Within ML-DFT-r2SCAN, Cu2Ta2Rh (space group I4/mmm) is found to have a plasma frequency of 4.37 eV.

Ta3HfN4 (space group Pm-3m) was studied in ML-DFT-r2SCAN, where its plasma frequency equals 9.69 eV.

Within ML-r2SCAN, from the Fermi surface, CoY2Si2 (space group C2/m) is found to have a mean plasma frequency of 1.97 eV.

Ca7Hf2Sn3Ge27Pt2 (space group Pm) was studied in ML-DFT-r2SCAN, where its plasma frequency equals 2.50 eV.

CrB-type CuZr was studied in ML-DFT-r2SCAN, where its plasma frequency equals 3.30 eV.

Co3In2Ge2 (space group Immm) was studied in ML-DFT-r2SCAN, where its plasma frequency equals 3.42 eV.

SnRuCoSc (space group F-43m) was studied in ML-DFT-r2SCAN, where its plasma frequency equals 1.59 eV.

Within ML-DFT-r2SCAN, AuRhMoHf (space group Pmmm) is found to have a plasma frequency of 5.03 eV.

Within ML-DFT-r2SCAN, ScThAsP (space group P63mc) is found to have a plasma frequency of 3.18 eV.

ScMn7Zn2P4Pt5 (space group P-6m2) was studied in ML-DFT-r2SCAN, where its plasma frequency equals 2.23 eV.

NbBa2O4 (space group Pnma) was studied in ML-DFT-r2SCAN, where its plasma frequency equals 0.93 eV.

Zr2Nb (space group P-3m1) was studied in ML-DFT-r2SCAN, where its plasma frequency equals 5.12 eV.

Within ML-r2SCAN, from the Fermi surface, Rh2Ir5Ni3Cu15Ti15 (space group P4mm) is found to have a mean plasma frequency of 2.46 eV.

FeNdSb2 (space group P4/nmm) was studied in ML-DFT-r2SCAN, where its plasma frequency equals 3.56 eV.

Ag3In2Zn21Ca6Sr4 (space group P1) was studied in ML-DFT-r2SCAN, where its plasma frequency equals 3.03 eV.

Within ML-DFT-r2SCAN, CuRhZrSr (space group Amm2) is found to have a plasma frequency of 3.41 eV.

Sc4Al10FeCo8Cu2 (space group Cm) was studied in ML-DFT-r2SCAN, where its plasma frequency equals 2.19 eV.

GaMoZr (space group Imma) was studied in ML-DFT-r2SCAN, where its plasma frequency equals 4.37 eV.

Within ML-DFT-r2SCAN, CaMgRhGe2 (space group I-4m2) is found to have a plasma frequency of 4.08 eV.

AuNb8Hf3N9 (space group P-3m1) was studied in ML-DFT-r2SCAN, where its plasma frequency equals 3.66 eV.

La3SbB (space group Pnma) was studied in ML-r2SCAN+rVV10, where its plasma frequency equals 1.55 eV.

Within ML-DFT-r2SCAN, Sn5Ag2MgY2Sr2 (space group C2) is found to have a plasma frequency of 2.19 eV.

Pt10Cu3Al7Ba (space group R-3m) was studied in ML-DFT-r2SCAN, where its plasma frequency equals 4.07 eV.

WSr2Si (space group R3m) was studied in ML-r2SCAN+rVV10, where its plasma frequency equals 2.75 eV.